Machine-learning estimates, not calculations

ML-estimated HSE06 gives the first-neighbour pair formed by one H atom in an interstitial position and the Ni-on-Ga substitution in zinc-blende GaSb a binding energy (positive if they attract) (Ni_Ga(-1) + H_i(+1) → Ni_Ga–H_i(0)) of 0.62 eV.
estimated HSE06 predicts that Sn on the Si sublattice next to substitutional P on the Si site in beta-Si3N4 has a binding energy for all-neutral constituents of 0.45 eV.
surrogate HSE06 predicts that the Zn_In-Co_i complex in zinc-blende InP has a binding energy for Zn_In(-1) + Co_i(+2) → Zn_In–Co_i(+1) of 0.9 eV.
ML-predicted HSE06 predicts that the 1NN complex of Al on the Ge sublattice with Se substituting for O in alpha-quartz GeO2 [P3121] has a complex binding energy, Al_Ge(0) + Se_O(+1) → Al_Ge–Se_O(+1) of 2.04 eV.
surrogate HSE06 gives the V_Si-Cu_i complex in silicon a E_B (neutral) of 2.01 eV.
ML-HSE06 predicts that interstitial Zn paired with an extra, interstitial Zn atom in wurtzite ZnO has a binding energy (Fermi level at the conduction band's bottom) of -0.53 eV.
estimated HSE06 predicts that a nearest-neighbor pair of N on the O site and a K_Al substitution in sapphire (Al2O3) has a binding energy when E_F lies at mid-gap of -0.74 eV.
surrogate HSE06 predicts that the O interstitial next to Cu at a site normally held by Si in α-quartz SiO2 has a fixed-charge binding energy for Cu_Si(-2) + O_i(-1) → Cu_Si–O_i(-3) of -0.28 eV.
ML-estimated HSE06 gives a vacancy of Y next to interstitial Ni in cubic Y2O3 a fixed-charge binding energy for v_Y(-3) + Ni_i(0) → v_Y–Ni_i(-3) of 1.23 eV.
estimated HSE06 gives a hydrogen interstitial beside substitutional magnesium on the hafnium sublattice in HfZrO4 [Pc] (an ordered alloy) an energy lowering upon pairing, Mg_Hf(-2) + H_i(+1) → Mg_Hf–H_i(-1) of 0.85 eV.
estimated HSE06 predicts that B at a Ga site next to an extra, interstitial C atom in wurtzite GaN has an equilibrium binding energy at the valence band's top of 2.21 eV.
ML-estimated HSE06 gives an extra F atom between lattice sites and Ni at an interstitial site on neighbouring sites in monoclinic HfO2 a binding energy of the pair in charge state -2 of 0.21 eV.
ML-estimated HSE06 gives a C vacancy paired with interstitial K in 3C-SiC a binding energy evaluated at the valence band's top of -0.28 eV.
ML-HSE06 predicts that a H_i interstitial beside molybdenum on the zirconium site in monoclinic ZrO2 has a binding energy for E_F pinned at the conduction band's bottom of -0.04 eV.
estimated HSE06 predicts that the Mn_Al-Ti_Al complex in wurtzite AlN has a complex binding energy, Mn_Al(-1) + Ti_Al(0) → Mn_Al–Ti_Al(-1) of 0.3 eV.
surrogate HSE06 gives Zn substituting for Ga paired with a Cr atom at an interstitial site in crystalline InGaZnO4, with Ga and Zn ordered in rows a charge-neutral pair binding energy of 2.97 eV.
ML-HSE06 predicts that Hf occupying one Si site adjacent to the Ge vacancy in zinc-blende SiGe [F-43m] (an ordered alloy) has a binding energy of the pair in charge state -1 of 1.38 eV.
estimated HSE06 gives the nearest-neighbour configuration of Al occupying one Hf site and one P atom in place of a host Si atom in HfSiO4 [I41/amd] a binding energy for Al_Hf(0) + P_Si(+1) → Al_Hf–P_Si(+1) of 0.24 eV.
surrogate HSE06 gives As on the O site paired with Si in place of one Ga atom in beta-Ga2O3 [C2/m] a binding energy (positive if they attract) (As_O(+5) + Si_Ga(+1) + h⁺ → As_O–Si_Ga(+7)) of -1.57 eV.
surrogate HSE06 gives the S_O-Si_O complex in bixbyite In2O3 a pair binding energy (S_O(0) + Si_O(+1) → S_O–Si_O(+1)) of 1.2 eV.
ML-predicted HSE06 predicts that the Se_As-V_Ga pair in cubic GaAs has a fixed-charge binding energy (q = -1) of 1.17 eV.
surrogate HSE06 gives a Nb_Mo substitution paired with a Cr atom at an interstitial site in bulk 2H-MoS2 a binding energy (positive if they attract) (Nb_Mo(-1) + Cr_i(+2) → Nb_Mo–Cr_i(+1)) of 1.02 eV.
estimated HSE06 gives the O_N substitutional defect adjacent to the La-on-B substitution in cubic BN a fixed-charge binding energy for La_B(0) + O_N(+1) → La_B–O_N(+1) of 1.47 eV.
ML-HSE06 gives C on Al's site next to F on As's site in zinc-blende AlAs [F-43m] a neutral-state association energy of 1.7 eV.
ML-estimated HSE06 gives the Ca_Be-Ga_Be pair in wurtzite BeO a binding energy (positive if they attract) (between neutral defects) of 0.25 eV.
ML-HSE06 gives Al on Ga's site next to Sn on Ga's site in CuAu-I ordered InGaAs2 [P-4m2] (an ordered alloy) a neutral-state association energy of -0.02 eV.
ML-HSE06 predicts that a single Al atom replacing Zn and Cl occupying one Te site side by side in cubic ZnTe has a binding energy (attraction positive) for Al_Zn(+1) + Cl_Te(-1) → Al_Zn–Cl_Te(0) of 0.83 eV.
ML-HSE06 predicts that a complex of substitutional fluorine on the arsenic sublattice and interstitial beryllium in zinc-blende BAs has an association energy for F_As(+1) + Be_i(0) → F_As–Be_i(+1) of 1.21 eV.
ML-HSE06 gives a nearest-neighbor pair of Si on the Se site and S replacing a Se atom in 2H-WSe2 [P63/mmc] a complex binding energy, S_Se(0) + Si_Se(0) → S_Se–Si_Se(0) of 0.11 eV.
estimated HSE06 gives one B atom in place of a host C atom directly beside the C monovacancy in cubic diamond (C) a stabilization energy of the pair in B_C(-1) + v_C(+1) → B_C–v_C(0) of 3.13 eV.
ML-estimated HSE06 predicts that the C_O-In_La complex in hexagonal La2O3 has a binding energy (positive if they attract) (C_O(-1) + In_La(0) → C_O–In_La(-1)) of 0.82 eV.
ML-estimated HSE06 predicts that the Na_Sr-Zr_Ti pair in antiferrodistortive SrTiO3 has a binding energy in the neutral charge state of 0.03 eV.